Estimated by a model fitted to DFT

ML-estimated HSE06 run on 3C-SiC, Be_i defect and the Sn_Si substitutional defect on neighbouring sites (remark: shallow levels aren't counted) finished: +2/0 ionization level above the VBM = 2.09 eV